These calculated values have been blurred a little, so none is exact.

For the association energy (C(N)^- + P(N)^0 ⇌ (C(N)–P(N))^-, > 0 is attractive) for P(N)–C(N) in alpha-GaN, the approximate hybrid DFT (HSE06) value is 0.1 eV.
Using approximate DFT (r2SCAN), we find that the energy barrier for migration along [0 0 1] for Co migration by the interstitial mechanism in ZrSiO4 (I41/amd, zircon-type, charge +3) (remark: At the highest saddle the closed shell isn't the lowest electronic state; If the spin changes on the way, to 4 unpaired electrons, the barrier in r2SCAN could be as low as 1.07 eV; If the spin changes on the way, to 4 unpaired electrons, the barrier in HSE06 could be as low as 0.86 eV; If the spin changes on the way, to 2 unpaired electrons, the barrier in r2SCAN in the smaller cell could be as low as 1.23 eV) is 1.8 eV.
Approximate hybrid DFT (HSE06) | Al on Hf's site next to interstitial Cu in monoclinic HfO2 (P21/c) | association energy (neutral defects, > 0 is attractive) | 5.2 eV
As for Na in an interfacial interstitial site of the Ge-on-Si(111) heterostructure (incorporated dose: 1.95x10^14 at/cm2), the segregation energy from bulk Si with approximate hybrid DFT (HSE06) comes out at -0.2 eV.
Modelling N on O's site next to Ti on Ga's site in β-Ga2O3 (C2/m) with approximate DFT (r2SCAN), one finds that the association energy (N(O)^0 + Ti(Ga)^+ ⇌ (N(O)–Ti(Ga))^+, > 0 is attractive) is about -0.19 eV.
If you need the valence band offset of the first layer with respect to the second layer for a β-Al0.25In0.25Ga1.5O3/β-In0.5Al1.5O3 heterostructure grown on β-Al0.25In0.25Ga1.5O3(−201) (remark: this method failed a lab check: barrier for holes), approximate dielectric-dependent hybrid+SOC gives about 0.13 eV.
For Mg in place of Ge or Si at the interface of Ge on Si(001) (1.69×10¹⁴ per cm²), the segregation energy from bulk Si expected from approximate DFT (r2SCAN) is -0.91 eV.
Entry for the 2D heterostructure gallium(II) sulfide/W0.25Mo0.75S2 (remark: this method failed a lab check: barrier for holes): approximate r2SCAN+rVV10 with HSE06 band edges valence band offset of the bottom layer with respect to the top layer = 0.5 eV.
Note on a largely disordered HfNi electrode on hafnium oxide, with 7 O/nm² at the interface (remark: a learned potential made the glass): rigid work of separation with approximate DFT (r2SCAN) is about 4.6 J m-2.
In approximate DFT (r2SCAN), the ε(2+/0) − Ev associated with Y(Zr)–C(O) in monoclinic ZrO2 is about 2.07 eV.
If approximate hybrid DFT (HSE06) is used for Ti diffusing interstitially in zinc-blende GaP (No. 216, +1 charge state, unpaired electrons: 3), the resulting 3D migration barrier is 2.16 eV.
Question: For In substituting for Ge in plane 3 (site 4, 2 Ge and 2 Si neighbors) at the a-Ti0.50(Si,Ge)0.50/Si0.5Ge0.5 interface, sample 1, what is the segregation energy relative to the bulk in approximate r2SCAN (VASP, relaxed)? Answer: about -0.34 eV.
What does approximate DFT (r2SCAN) give for the bulk-to-interface segregation energy ΔE_seg (Si0.75Ge0.25 bulk reference) of interfacial H_i in Si0.75Ge0.25/Si(001) (incorporated dose: 1.69x10^14 at/cm2) (remark: the alloy is an ordered stand-in)? -0.01 eV.
The approximate DFT (r2SCAN) result for the ε(-/3-) − Ev of Na(i)–Mg(Si) in alpha-quartz SiO2 (No. 154) (remark: the host may rearrange around Mg_Si–Na_i(-3); Mg_Si–Na_i(-3) may not be converged; at or just beyond a band edge in HSE06) is 7.44 eV.
The approximate hybrid DFT (HSE06) value of the ε(2+/+) − Ev for C on Si's site next to N on O's site in α-quartz SiO2 (P3221) (remark: C_Si–N_O(+2) has rearranged away from the named sites; the host may rearrange around C_Si–N_O(+1)) is 0.54 eV.
